Note: every value here is a machine-learned estimate of the named method's result; none was calculated or measured. Some random noise has been added.

Estimated HSE | one Na atom in an interstitial position bound to the vacancy-centred Te4V cluster in diamond-cubic Ge (Fd-3m) | sequential binding energy (energy with which the preformed neutral cluster holds one further neutral interstitial) | 0.67 eV
Property: stepwise interstitial binding energy; system: the Co interstitial trapped by a vacancy with two Be on neighbouring lattice sites in Si-I (remark: all defects neutral); estimated HSE value: 2.29 eV.
Modelling the Sr_Ge–H_Ge center in zinc-blende Si0.5Ge0.5 (F-43m, ordered alloy) with estimated HSE, one finds that the pair binding energy for neutral pair from neutral constituents (energy cost of separating the pair) is 2.25 eV.
Evaluating the binding energy of the complex (neutral pair from neutral constituents, energy cost of separating the pair) for the (Nb_{Si} + Zn_{i}) complex in silicon-I with estimated HSE gives about 3.5 eV.
For As on Si's site next to interstitial Pd in diamond cubic Si (Fd-3m), estimated HSE gives the binding energy (positive if they attract) (between neutral defects) as 0.8 eV.
If you need the trap binding energy (last interstitial only, all species neutral, positive if trapped) for the Ag interstitial trapped by a vacancy whose nearest neighbours include one Sb in α-germanium, estimated HSE gives about 3.6 eV.
Our estimated HSE estimate of the pair binding energy for neutral defects (positive = bound) for a Zr interstitial defect next to an Ag-for-Ge substitution in zinc-blende Si0.5Ge0.5 (alloy in an ordered configuration) is 2.2 eV.
Entry for Co on Ge's site next to Ni on Si's site in zinc-blende SiGe (F-43m, an ordered alloy): estimated HSE binding energy (positive if they attract) (between neutral defects) = 0.15 eV.
In the case of germanium-site bromine complexed with silicon-site lanthanum in zinc-blende Si0.5Ge0.5 (alloy in an ordered configuration), the binding energy (positive if they attract) (between neutral defects) from estimated HSE is 3.3 eV.
Estimated HSE puts the interstitial trapping energy (energy before capture minus energy after, neutral charge states throughout) for Ni at an interstitial site attached to the vacancy-dopant cluster P4V in Si at about 2.6 eV.
As for a substitutional lanthanum impurity at the silicon site complexed with nitrogen at an interstitial site in zinc-blende Si0.5Ge0.5 (ordered alloy), the E_b (positive means attraction) for neutral pair from neutral constituents with estimated HSE comes out at about 2.0 eV.
